Surrogate-model predictions for known or invented materials

With ML-r²SCAN+rVV10, we obtain for amorphous 92.3In2O3-7.7GeO2 (mol%) (remark: a learned potential made the glass) a formation energy of -1.77 eV atom⁻¹. Calculations on amorphous Ge85Fe15 oxide with ML-r²SCAN+rVV10 (remark: a learned potential made the glass) yield a formation energy of -1.75 eV atom⁻¹. Calculations on amorphous 41.8Ga2O3-49.6PbO-8.5HfO2 (mol%) with ML-r²SCAN+rVV10 (remark: a learned potential made the glass) yield a formation energy of -1.95 eV atom⁻¹. Calculations on a-C41In28O31 (2.070 g/cc) with ML-r²SCAN+rVV10 (remark: a learned potential made the glass) yield a formation energy of -0.67 eV atom⁻¹. With ML-r²SCAN+rVV10, we obtain for amorphous 74.2SnO2-18.9Ga2O3-6.9In2O3 (mol%) (remark: a learned potential made the glass) a formation energy of -1.81 eV atom⁻¹. With ML-r²SCAN+rVV10, we obtain for amorphous 56MgO-44SiO2 (mol%) (remark: a learned potential made the glass) a formation energy of -3.00 eV atom⁻¹. With ML-r²SCAN+rVV10, we obtain for amorphous 78.7HfO2-7.3La2O3-5.1Ta2O5-9SiO2 (mol%) (remark: a learned potential made the glass) a formation energy of -3.63 eV atom⁻¹. With ML-r²SCAN+rVV10, we obtain for amorphous Si74W22B4 oxynitride with 36% N (remark: a learned potential made the glass) a formation energy of -2.04 eV atom⁻¹. Calculations on amorphous 63ZrO2-37GeO2 (mol%) with ML-r²SCAN+rVV10 (remark: a learned potential made the glass) yield a formation energy of -2.94 eV atom⁻¹. With ML-r²SCAN, we obtain for Co39P22Fe39 amorphous alloy (remark: a learned potential made the glass) a formation energy of -0.14 eV atom⁻¹. With ML-r²SCAN, we obtain for a-Fe57Si15P23B5 (remark: a learned potential made the glass) a formation energy of -0.09 eV atom⁻¹. Calculations on a-Ge18Sb12As9Se61 with ML-r²SCAN+rVV10 (remark: a learned potential made the glass) yield a formation energy of -0.16 eV atom⁻¹. Calculations on a-Ag29Te38Se23S10 with ML-r²SCAN+rVV10 (remark: a learned potential made the glass) yield a formation energy of 0.03 eV atom⁻¹. Calculations on amorphous In28Sb22Al50 with ML-r²SCAN+rVV10 (remark: a learned potential made the glass) yield a formation energy of 0.02 eV atom⁻¹. With ML-r²SCAN+rVV10, we obtain for amorphous Cu69Zr25Hf6 oxide (remark: a learned potential made the glass) a formation energy of -2.18 eV atom⁻¹. Calculations on amorphous 83.6ZnO-13In2O3-3.4SiO2 (mol%) with ML-r²SCAN+rVV10 (remark: a learned potential made the glass) yield a formation energy of -1.66 eV atom⁻¹. With ML-r²SCAN+rVV10, we obtain for amorphous Al67K23Si10 oxynitride with 46% N (remark: a learned potential made the glass) a formation energy of -2.11 eV atom⁻¹. With ML-r²SCAN+rVV10, we obtain for amorphous Sb26Hf32Te34Se8 (remark: a learned potential made the glass) a formation energy of -0.53 eV atom⁻¹. Calculations on a-Sb35Se51Te14 with ML-r²SCAN+rVV10 (remark: a learned potential made the glass) yield a formation energy of -0.13 eV atom⁻¹. With ML-r²SCAN+rVV10, we obtain for amorphous 37.9Ta2O5-24.8GeO2-22.1TiO2-15.2HfO2 (mol%) (remark: a learned potential made the glass) a formation energy of -2.91 eV atom⁻¹. Calculations on amorphous 53.8Nb2O5-46.2HfO2 (mol%) with ML-r²SCAN+rVV10 (remark: a learned potential made the glass) yield a formation energy of -3.09 eV atom⁻¹. With ML-r²SCAN+rVV10, we obtain for a-Si0.83Zr0.17O0.8N0.8 (remark: a learned potential made the glass) a formation energy of -2.03 eV atom⁻¹. With ML-r²SCAN+rVV10, we obtain for amorphous Ge69Ta17Ti9Bi5 oxide (remark: a learned potential made the glass) a formation energy of -2.08 eV atom⁻¹. Calculations on amorphous 87.6HfO2-12.4Lu2O3 (mol%) with ML-r²SCAN+rVV10 (remark: a learned potential made the glass) yield a formation energy of -3.75 eV atom⁻¹. With ML-r²SCAN+rVV10, we obtain for amorphous 85.2Al2O3-14.8ZrO2 (mol%) (remark: a learned potential made the glass) a formation energy of -3.26 eV atom⁻¹. Calculations on a-As5S75Te16Se4 with ML-r²SCAN+rVV10 (remark: a learned potential made the glass) yield a formation energy of 0.11 eV atom⁻¹. Calculations on amorphous Zr82Ba18 oxide with ML-r²SCAN+rVV10 (remark: a learned potential made the glass) yield a formation energy of -3.62 eV atom⁻¹. With ML-r²SCAN+rVV10, we obtain for a-Zr0.62Pb0.16Y0.16P0.06O0.895N0.597 (remark: a learned potential made the glass) a formation energy of -2.59 eV atom⁻¹. With ML-r²SCAN, we obtain for Co48Ni26Zr16Al10 amorphous alloy (remark: a learned potential made the glass) a formation energy of -0.14 eV atom⁻¹. Calculations on amorphous 58SiO2-37SrO-5CaO (mol%) with ML-r²SCAN+rVV10 (remark: a learned potential made the glass) yield a formation energy of -3.18 eV atom⁻¹. Calculations on Fe76P14Si10 amorphous alloy with ML-r²SCAN (remark: a learned potential made the glass) yield a formation energy of -0.12 eV atom⁻¹. Calculations on amorphous 66SiO2-34SrO (mol%) with ML-r²SCAN+rVV10 (remark: a learned potential made the glass) yield a formation energy of -3.13 eV atom⁻¹.